Surrogate-model predictions for real and hypothetical materials (not simulated directly)

* AcNbO4 (I4_1/a, No. 88): ML-r2SCAN strongest IR peak position 709 cm⁻¹
* Rb2CdSnSe2O2 (C2): ML-r2SCAN+rVV10 and r2SCAN strongest IR peak position 575 cm⁻¹
* Na2MnO5 (P-1, No. 2): ML-r2SCAN+U and HSE06 strongest IR peak position 893 cm⁻¹
* Rb6OCl4 (R-3c, No. 167): ML-r2SCAN+rVV10 and r2SCAN strongest IR peak position 234 cm⁻¹
* Sr5Ge2N6 (C2/m, No. 12): ML-r2SCAN strongest IR peak position 565 cm⁻¹
* ScInSnF6 (P3m1, No. 156): ML-r2SCAN+rVV10 and r2SCAN strongest IR peak position 448 cm⁻¹
* ScGaS3 (Cmc2_1, No. 36): ML-r2SCAN and PBEsol+U strongest IR peak position 249 cm⁻¹
* Na2CuCrF7 (Imma, No. 74): ML-r2SCAN+U and HSE06 strongest IR peak position 534 cm⁻¹